magnesium germanium nitride (Pna21), Al_Mg center by ML-HSE06 (remark: further charges may be stable) → (1+/0) thermodynamic transition level above the valence band edge 4.1 eV
MgHgS2 (I-42d), S on Hg's site by ML-HSE06 (remark: further charges may be stable) → (1+/0) thermodynamic transition level above the valence band edge 0.8 eV
lanthanum hafnate (Fd-3m), Nb_La center by ML-r2SCAN with HSE06 band edges (remark: further charges may be stable) → (1+/0) thermodynamic transition level above the valence band edge 4.1 eV
As2Cs4Zn (R-3m), Cs_i center by ML-HSE06 (remark: further charges may be stable) → (1+/0) thermodynamic transition level above the valence band edge 1.4 eV
Be3SSe2 (Cc), S_Be center by ML-DD-RSH-CAM (remark: further charges may be stable) → (1+/0) thermodynamic transition level above the valence band edge 1.0 eV
tetragonal SnAl<sub>2</sub>MgAs<sub>4</sub> (I-42m), Nd substitutional on Sn by ML-r2SCAN+rVV10 with HSE06 band edges (remark: further charges may be stable; 4f levels left out) → (1+/0) thermodynamic transition level above the valence band edge 0.1 eV
chalcopyrite silver aluminum telluride, Al_Te center by ML-HSE06 (remark: further charges may be stable) → (1+/0) thermodynamic transition level above the valence band edge 0.6 eV
magnesium indium sulfide (P4122), V_S center by ML-DD-RSH-CAM (remark: further charges may be stable) → (1+/0) thermodynamic transition level above the valence band edge 1.9 eV
Br3H4MgN (P63), V_Br center by ML-r2SCAN+rVV10 with HSE06 band edges (remark: further charges may be stable) → (1+/0) thermodynamic transition level above the valence band edge 4.2 eV
Ba3HfO5 (P4/ncc), La_Ba center by ML-r2SCAN with HSE06 band edges (remark: further charges may be stable) → (1+/0) thermodynamic transition level above the valence band edge 4.3 eV
Lu3GdO6 (R-3), V on Gd's site by ML-r2SCAN with HSE06 band edges (remark: further charges may be stable) → (1+/0) thermodynamic transition level above the valence band edge 2.9 eV
potassium metatitanate (Cmcm), Ba_K center by ML-r2SCAN with HSE06 band edges (remark: further charges may be stable) → (1+/0) thermodynamic transition level above the valence band edge 4.4 eV